These calculated values have been blurred a little, so none is exact

{"compound": "HfSiO4", "space_group": "I41/amd", "system": "La on Hf's site next to a vacancy of O", "method": "approximate HSE06", "transition level above valence band (+1/-1) [eV]": 3.36}
{"compound": "monoclinic HfO2", "space_group": "P21/c", "system": "1NN complex of a vacancy on the O sublattice with the H interstitial", "method": "approximate HSE06", "remark": "the atom fills the vacancy", "transition level above valence band (+3/+1) [eV]": 1.83}